Within ML-r2SCAN+rVV10, a-SnGeSe (atomic ratio Sn:Ge:Se = 44:30:26) (remark: a learned potential made the glass) is found to have an E of 44.6 GPa. a-GeTeS (atomic ratio Ge:Te:S = 3:42:55) was studied in ML-r2SCAN+rVV10 (remark: a learned potential made the glass), where its E equals 15.6 GPa. FeCoB metallic glass (atomic ratio Fe:Co:B = 73:18:9) was studied in ML-DFT (r2SCAN) (remark: a learned potential made the glass; the modulus is about 15% above a fully relaxed glass's), where its E equals 156 GPa. a-SnGeAs (atomic ratio Sn:Ge:As = 60:21:19) was studied in ML-r2SCAN+rVV10 (remark: a learned potential made the glass), where its E equals 47.3 GPa. a-In–Al–Sn–Y–O (13 at.% In, 10.7 at.% Al, 8.8 at.% Sn, 5.7 at.% Y and 61.8 at.% O) was studied in ML-r2SCAN+rVV10 (remark: a learned potential made the glass), where its E equals 122 GPa. Within ML-r2SCAN+rVV10, a-Al–O–N (44.3 at.% Al, 34 at.% O and 21.7 at.% N) (remark: a learned potential made the glass) is found to have an E of 193 GPa. Within ML-r2SCAN+rVV10, a-Sn–Al–Ga–Zn–O (24.5 at.% Sn, 6.4 at.% Al, 2.8 at.% Ga, 1.8 at.% Zn and 64.5 at.% O) (remark: a learned potential made the glass) is found to have an E of 135 GPa. a-CO (atomic ratio C:O = 79:21, 3.028 g/cm3) was studied in ML-r2SCAN+rVV10 (remark: a learned potential made the glass), where its E equals 553 GPa. Within ML-r2SCAN+rVV10, a-Hf–Mg–Sc–O (23.57 at.% Hf, 13.69 at.% Mg, 0.76 at.% Sc and 61.98 at.% O) (remark: a learned potential made the glass) is found to have an E of 144 GPa. Within ML-r2SCAN+rVV10, amorphous zinc indium gallium oxide (In/(Zn+In+Ga) = 0.33, Ga/(Zn+In+Ga) = 0.3) (remark: a learned potential made the glass) is found to have an E of 101 GPa. amorphous Ga17Ta4Se64Te15 was studied in ML-r2SCAN+rVV10 (remark: a learned potential made the glass), where its E equals 21.2 GPa. Within ML-r2SCAN+rVV10, a-Hf–Sr–Ti–O (20.6 at.% Hf, 8.3 at.% Sr, 7.2 at.% Ti and 63.9 at.% O) (remark: a learned potential made the glass) is found to have an E of 110 GPa. Within ML-r2SCAN+rVV10, a-Zn<sub>30.8</sub>Sn<sub>7.6</sub>In<sub>6.3</sub>O<sub>55.4</sub> (remark: a learned potential made the glass) is found to have an E of 104 GPa. a-Ta–Ca–Nb–O (14.1 at.% Ta, 9.8 at.% Ca, 8.9 at.% Nb and 67.2 at.% O) was studied in ML-r2SCAN+rVV10 (remark: a learned potential made the glass), where its E equals 77 GPa. Within ML-r2SCAN+rVV10, a-Ti–Ta–Bi–O (19.9 at.% Ti, 7 at.% Ta, 6.3 at.% Bi and 66.8 at.% O) (remark: a learned potential made the glass) is found to have an E of 98 GPa. a-SiBC:H (28 at.% Si, 3 at.% B, 56 at.% C and 13 at.% H, 2.695 g/cm3) was studied in ML-r2SCAN+rVV10 (remark: a learned potential made the glass), where its E equals 264 GPa. a-Hf–Na–Si–Zr–O (24.2 at.% Hf, 6.6 at.% Na, 3.7 at.% Si, 2.2 at.% Zr and 63.4 at.% O) was studied in ML-r2SCAN+rVV10 (remark: a learned potential made the glass), where its E equals 117 GPa. amorphous W74Ta26 was studied in ML-DFT (r2SCAN) (remark: a learned potential made the glass; the modulus is about 15% above a fully relaxed glass's), where its E equals 207 GPa. amorphous La63Hf16Zr11Ti10 oxide was studied in ML-r2SCAN+rVV10 (remark: a learned potential made the glass), where its E equals 95 GPa. amorphous Zn82C18 at 2.368 g/cm³ was studied in ML-r2SCAN+rVV10 (remark: a learned potential made the glass), where its E equals 109 GPa. amorphous Sn65Bi35 oxide was studied in ML-r2SCAN+rVV10 (remark: a learned potential made the glass), where its E equals 88 GPa. Within ML-r2SCAN+rVV10, amorphous Al64Co26Nb10 oxide (remark: a learned potential made the glass) is found to have an E of 140 GPa. Within ML-r2SCAN+rVV10, a-Zn–Al–O (33.1 at.% Zn, 13.5 at.% Al and 53.4 at.% O) (remark: a learned potential made the glass) is found to have an E of 98 GPa. Within ML-r2SCAN+rVV10, a-Ta–Si–Hf–O (15.7 at.% Ta, 12.6 at.% Si, 2.5 at.% Hf and 69.3 at.% O) (remark: a learned potential made the glass) is found to have an E of 77 GPa.